A fitted model's guesses for known or invented materials (not simulated directly).

| formula | symmetry | method | result |
|---|---|---|---|
| Ca3RhSi3 | P-3m1 | ML-DFT (r2SCAN) | ε_2^inter(2 eV) 14.7 |
| Zr₉Zn₁₅SiC | P2/m | ML-DFT (r2SCAN) | interband ε_2 averaged over 800–2500 nm 38.4 |
| intermetallic AuIn₆Sn₂ | P6̄2m | ML-DFT (r2SCAN) | V/N 25.7 Å3/atom |
| Ti4O5 | I4/m | ML-r2SCAN+U | F_vib including zero-point energy at 50 K 67.1 meV per atom |